Within ML-r2SCAN+rVV10, FrKDy2ZnSe5 in C2/c (remark: without LO-TO splitting) is found to have a highest zone-center phonon of 223 cm⁻¹.

Ge₂Si₉Sn in Aem2, No. 39 was studied in ML-DFT-r2SCAN (remark: without LO-TO splitting), where its highest zone-center phonon equals 493 cm⁻¹.

C₉H₁₆ClNO₅ in P1̄, No. 2 was studied in ML-r2SCAN+rVV10 (remark: without LO-TO splitting), where its highest zone-center phonon equals 3369 cm⁻¹.

Al₃Ga₁₀Rh in P6₃/mmc, No. 194 was studied in ML-DFT-r2SCAN (remark: without LO-TO splitting), where its highest zone-center phonon equals 311 cm⁻¹.